Output of a DFT surrogate for known or invented materials (not first-principles results)

SnK2S3 in P2_1/c / ML-HSE06 / estimated band gap 3.32 eV